Q: What does ML-DFT (r2SCAN) give for orthorhombic Au5Ba2Pt5 [Pmmm, orthorhombic]?
A: The shear-wave speed cs is 1.79 km s⁻¹.

Q: What does ML-DFT (r2SCAN) give for rhombohedral Ba3Ca2Ta7 [R-3m, rhombohedral]?
A: The shear-wave speed cs is 1.51 km s⁻¹.

Task: estimate the ML-r2SCAN+U result for Ru3Ti4(AsN4)6 [P-1].
Answer: shear-wave speed cs 3.74 km s⁻¹

Task: estimate the ML-DFT (r2SCAN) result for BaCaSc2Ni4O12 [P4bm].
Answer: shear-wave speed cs 3.85 km s⁻¹

Q: What does ML-r2SCAN+rVV10 give for orthorhombic Cs2FePS4 [Pbcm, orthorhombic]?
A: The shear-wave speed cs is 1.55 km s⁻¹.

Task: estimate the ML-DFT (r2SCAN) result for Ti5Hf24 [I-43m].
Answer: shear-wave speed cs 2.14 km s⁻¹

Q: What does ML-r2SCAN+rVV10 give for monoclinic BaGa2Sb4Sr2 [C2/m, monoclinic]?
A: The shear-wave speed cs is 1.77 km s⁻¹.

Q: What does ML-DFT (r2SCAN) give for tetragonal BTa4Zn [P4/nbm, tetragonal]?
A: The shear-wave speed cs is 3.01 km s⁻¹.

Task: estimate the ML-r2SCAN+U result for Co3(BO3)(AsO4) [Cm].
Answer: shear-wave speed cs 3.13 km s⁻¹

Task: estimate the ML-DFT (r2SCAN) result for hexagonal CPTaV [P6_3mc, hexagonal].
Answer: shear-wave speed cs 4.13 km s⁻¹

Task: estimate the ML-DFT (r2SCAN) result for TiTa4Pt5 [P4/mmm].
Answer: shear-wave speed cs 2.64 km s⁻¹

Q: What does ML-DFT (r2SCAN) give for monoclinic CoRh3Sb4 [Pm, monoclinic]?
A: The shear-wave speed cs is 2.53 km s⁻¹.

Q: What does ML-r2SCAN+U give for rhombohedral Mg2O8PV3 [R-3, rhombohedral]?
A: The shear-wave speed cs is 4.33 km s⁻¹.

Task: estimate the ML-DFT (r2SCAN) result for cubic CuNiRhSn [F-43m, cubic].
Answer: shear-wave speed cs 1.67 km s⁻¹

Q: What does ML-DFT (r2SCAN) give for rhombohedral Mo3O2 [R-3m, rhombohedral]?
A: The shear-wave speed cs is 3.31 km s⁻¹.

Q: What does ML-DFT (r2SCAN) give for triclinic K7Si [P1, triclinic]?
A: The shear-wave speed cs is 1.56 km s⁻¹.